Machine-learning estimates, not calculations

Formula; Functional; Remark; Result
Pm-3m ScRh3(100) on I-4 ZnGa2Te4(100); estimated r2SCAN+rVV10; this method failed a lab check: work of separation; work per unit area to separate the interface into two free surfaces 2.58 J m-2
W(110)/OsO2(110); estimated r2SCAN+rVV10; this method has passed no lab check, and failed one on pairs that react; reversible work per unit area to separate the interface into two free surfaces 3.98 J m-2
PdTe2(0001) (P-3m1)/Ti(10-10) (P63/mmc); estimated r2SCAN+rVV10; -; work per unit area to separate the interface into two free surfaces 3.03 J m-2
HfW2(110) (Fd-3m)/ScB2(10-11) (P6/mmm); estimated r2SCAN+rVV10; -; work per unit area to separate the interface into two free surfaces 4.35 J m-2
C(0001) (P63/mmc)/Bi(0001) (R-3m); estimated r2SCAN+rVV10; -; work per unit area to separate the interface into two free surfaces 0.34 J m-2
MgB4(101) (Pnma)/BaS(100) (Fm-3m); estimated r2SCAN+rVV10; -; work per unit area to separate the interface into two free surfaces 1.33 J m-2
P6/mmm ThIr5(10-10) on Pbcn V2C(010); estimated r2SCAN+rVV10; -; work per unit area to separate the interface into two free surfaces 5.24 J m-2
Fd-3m LiZn(111) on Pm-3m HoHg(110); estimated r2SCAN+rVV10; -; work per unit area to separate the interface into two free surfaces 1.57 J m-2
Cr(100) (Im-3m)/YbPd(111) (Pm-3m); estimated r2SCAN+rVV10; -; work per unit area to separate the interface into two free surfaces 2.7 J m-2
RbLaO2(0001) (R-3m)/K2O(110) (Fm-3m); estimated r2SCAN+rVV10; -; work per unit area to separate the interface into two free surfaces 0.32 J m-2
P63/mcm Sc5Si3(0001) on Fm-3m HfC(100); estimated r2SCAN+rVV10; -; work per unit area to separate the interface into two free surfaces 1.98 J m-2
Fe(110)/CaMoO4(112); estimated r2SCAN+rVV10; this method failed a lab check: a work of adhesion's change between two substrates; reversible work per unit area to separate the interface into two free surfaces 1.06 J m-2
La(001)/Mo-terminated MoB2(0001); estimated r2SCAN+rVV10; this method has passed no lab check, and failed one on pairs that react; reversible work per unit area to separate the interface into two free surfaces 2.76 J m-2
P21/m ZrTe3(001) on Fm-3m SrS(100); estimated r2SCAN+rVV10; this method failed a lab check: work of separation; work per unit area to separate the interface into two free surfaces 0.34 J m-2
CaSe(100) (Fm-3m)/Ca2PI(10-14) (R-3m); estimated r2SCAN+rVV10; -; work per unit area to separate the interface into two free surfaces 0.35 J m-2
BAs(110) (F-43m)/Sc2Si2O7(010) (C2/m); estimated r2SCAN+rVV10; -; work per unit area to separate the interface into two free surfaces 0.45 J m-2
AgBr(100) (Fm-3m)/KZnF3(100) (Pm-3m); estimated r2SCAN+rVV10; -; work per unit area to separate the interface into two free surfaces 0.69 J m-2
MoN(11-20) (P63mc)/YSi2(103) (I41/amd); estimated r2SCAN+rVV10; -; work per unit area to separate the interface into two free surfaces 2.53 J m-2
Sr2GeSe4(010) (Ama2)/CuGaTe2(110) (I-42d); estimated r2SCAN+rVV10; -; work per unit area to separate the interface into two free surfaces 0.65 J m-2
PdCoO2(0001) (R-3m)/Pd2Si(0001) (P-62m); estimated r2SCAN+rVV10; -; work per unit area to separate the interface into two free surfaces 4.24 J m-2
Pd(100) (Fm-3m)/Sr2Nb2O7(010) (Cmc21); estimated r2SCAN+rVV10; this method failed a lab check: work of separation; work per unit area to separate the interface into two free surfaces 0.83 J m-2
P63/mcm Zr5Si3(10-10) on Pm-3m Ti3AlC(100); estimated r2SCAN+rVV10; -; work per unit area to separate the interface into two free surfaces 3.57 J m-2
TaN(100) (Fm-3m)/VB(010) (Cmcm); estimated r2SCAN+rVV10; -; work per unit area to separate the interface into two free surfaces 5.99 J m-2
FeRh(110) (Pm-3m)/HoAs(100) (Fm-3m); estimated r2SCAN+rVV10; -; work per unit area to separate the interface into two free surfaces 2.3 J m-2